Estimated by a model fitted to DFT

compound, functional, remark, result
CuSe2 (101) [Pnnm] on LaGa2 (10-12) [P6/mmm], surrogate r2SCAN+rVV10, -, work per unit area to separate the interface into two free surfaces 2.5 J/m^2
OsSb2 (010) [Pnnm] on Ca2SnO4 (010) [Pbam], surrogate r2SCAN+rVV10, -, work per unit area to separate the interface into two free surfaces 1.73 J/m^2
ZrO2 (001) [P4_2/nmc] on SiO2 (001) [I-42d], surrogate r2SCAN+rVV10, -, work per unit area to separate the interface into two free surfaces 2.89 J/m^2
F-43m CdS(100) on Pm-3m Mg3NF3(100), surrogate r2SCAN+rVV10, -, work per unit area to separate the interface into two free surfaces 0.89 J/m^2
I-4 Cu2ZnSnS4(001) on P4/nmm CaHBr(001), surrogate r2SCAN+rVV10, -, work per unit area to separate the interface into two free surfaces 0.38 J/m^2
ZrW2 (100) [Fd-3m] on Ir3Ge7 (100) [Im-3m], surrogate r2SCAN+rVV10, -, work per unit area to separate the interface into two free surfaces 4.22 J/m^2
Pnma Ni2Si(100) on Fm-3m Au(110), surrogate r2SCAN+rVV10, -, work per unit area to separate the interface into two free surfaces 2.85 J/m^2
PdSb2 (110) [Pa-3] on Pd (110) [Fm-3m], surrogate r2SCAN+rVV10, -, work per unit area to separate the interface into two free surfaces 3.34 J/m^2
ScGe (001) [Cmcm] on NbAs (101) [I4_1md], surrogate r2SCAN+rVV10, -, work per unit area to separate the interface into two free surfaces 2.31 J/m^2
Fm-3m TaC(100) on Pm-3m Sr3SnO(100), surrogate r2SCAN+rVV10, -, work per unit area to separate the interface into two free surfaces 1.42 J/m^2
Pt (001) on TaSi2 (10−11), surrogate r2SCAN+rVV10, "this method has passed no lab check, and failed one on pairs that react", reversible work per unit area to separate the interface into two free surfaces 4.93 J/m^2
Li2AgSb (110) [F-43m] on KBr (110) [Fm-3m], surrogate r2SCAN+rVV10, -, work per unit area to separate the interface into two free surfaces 0.61 J/m^2
TaMoN (001) [P4/nmm] on ZrRh3 (100) [Pm-3m], surrogate r2SCAN+rVV10, -, work per unit area to separate the interface into two free surfaces 2.97 J/m^2
PaAs (100) [Fm-3m] on Al4C3 (0001) [R-3m], surrogate r2SCAN+rVV10, this method failed a lab check: work of separation, work per unit area to separate the interface into two free surfaces 0.96 J/m^2
ZnAl2S4 (110) [Fd-3m] on Sr2SnS4 (010) [Ama2], surrogate r2SCAN+rVV10, -, work per unit area to separate the interface into two free surfaces 0.65 J/m^2
TaB2 (0001) [P6/mmm] on AuZn (110) [Pm-3m], surrogate r2SCAN+rVV10, -, work per unit area to separate the interface into two free surfaces 3.85 J/m^2